## Ir(111) on MoSi2(110) (molybdenum disilicide structure)
ML-r²SCAN+rVV10 results
remark: this method failed a lab check
reversible work per unit area to separate the interface into two free surfaces: 5.07 J/m2

## TiN(001) on top of PtCoO₂(011̄2)
ML-r²SCAN+rVV10 results
remark: this method failed a lab check
reversible work per unit area to separate the interface into two free surfaces: 2.16 J/m2

## Sn(100) on top of OsO₂(110)
ML-r²SCAN+rVV10 results
remark: this method failed a lab check
reversible work per unit area to separate the interface into two free surfaces: 1.83 J/m2

## Ag(001) on top of CaZrO₃(001)
ML-r²SCAN+rVV10 results
remark: this method failed a lab check
reversible work per unit area to separate the interface into two free surfaces: 0.84 J/m2

## CuZn(110) on top of MoB(110)
ML-r²SCAN+rVV10 results
remark: this method failed a lab check
reversible work per unit area to separate the interface into two free surfaces: 3.11 J/m2

## Rh(001) on top of Li₃PO₄(110)
ML-r²SCAN+rVV10 results
remark: this method failed a lab check
reversible work per unit area to separate the interface into two free surfaces: 0.72 J/m2

## Sn(100) on top of Ta₂B(101)
ML-r²SCAN+rVV10 results
remark: this method failed a lab check
reversible work per unit area to separate the interface into two free surfaces: 2.99 J/m2

## Sc(0001) on TiSi2(111) (C54 structure)
ML-r²SCAN+rVV10 results
remark: this method failed a lab check
reversible work per unit area to separate the interface into two free surfaces: 3.42 J/m2

## In(101) on Bi2O3(−101) (bismite structure)
ML-r²SCAN+rVV10 results
remark: this method failed a lab check
reversible work per unit area to separate the interface into two free surfaces: 0.52 J/m2

## Al(111) on top of Ti-terminated Ti₂GaC(0001)
ML-r²SCAN+rVV10 results
remark: this method failed a lab check
reversible work per unit area to separate the interface into two free surfaces: 3.87 J/m2

## Os(0001) on MgTiO3(10−14) (ilmenite structure)
ML-r²SCAN+rVV10 results
remark: this method failed a lab check
reversible work per unit area to separate the interface into two free surfaces: 1.37 J/m2

## Cr(110) on MgCO3(10−14) (calcite structure)
ML-r²SCAN+rVV10 results
remark: this method failed a lab check
reversible work per unit area to separate the interface into two free surfaces: 0.80 J/m2

## TiAl(101) on top of B-terminated VB₂(0001)
ML-r²SCAN+rVV10 results
remark: this method failed a lab check
reversible work per unit area to separate the interface into two free surfaces: 4.79 J/m2

## Os(0001) on top of W₂C(111)
ML-r²SCAN+rVV10 results
remark: this method failed a lab check
reversible work per unit area to separate the interface into two free surfaces: 4.34 J/m2

## Au(111) on top of RuB₂(110)
ML-r²SCAN+rVV10 results
remark: this method failed a lab check
reversible work per unit area to separate the interface into two free surfaces: 2.66 J/m2

## TiN(001) on top of InTaO₄(010)
ML-r²SCAN+rVV10 results
remark: this method failed a lab check
reversible work per unit area to separate the interface into two free surfaces: 1.58 J/m2

## Pt(001) on top of MoO₂(1̄01)
ML-r²SCAN+rVV10 results
remark: this method failed a lab check
reversible work per unit area to separate the interface into two free surfaces: 1.57 J/m2

## Pb(111) on top of Sr-terminated SrZrO₃(101)
ML-r²SCAN+rVV10 results
remark: this method failed a lab check
reversible work per unit area to separate the interface into two free surfaces: 0.56 J/m2

## Ru(0001) on top of Ta₂Si(101)
ML-r²SCAN+rVV10 results
remark: this method failed a lab check
reversible work per unit area to separate the interface into two free surfaces: 5.18 J/m2

## Pt3Sn(111) on TiB(210) (FeB structure)
ML-r²SCAN+rVV10 results
remark: this method failed a lab check
reversible work per unit area to separate the interface into two free surfaces: 3.98 J/m2

## Os(0001) on top of Pd₂Si(0001)
ML-r²SCAN+rVV10 results
remark: this method failed a lab check
reversible work per unit area to separate the interface into two free surfaces: 3.67 J/m2

## Ni(001) on top of TaN-terminated Ta₂N(101̄1)
ML-r²SCAN+rVV10 results
remark: this method failed a lab check
reversible work per unit area to separate the interface into two free surfaces: 3.62 J/m2

## In(101) on top of ZnTiO₃(101̄4)
ML-r²SCAN+rVV10 results
remark: this method failed a lab check
reversible work per unit area to separate the interface into two free surfaces: 0.58 J/m2

## Pt(001) on top of B-terminated ZrB₂(0001)
ML-r²SCAN+rVV10 results
remark: this method failed a lab check
reversible work per unit area to separate the interface into two free surfaces: 5.13 J/m2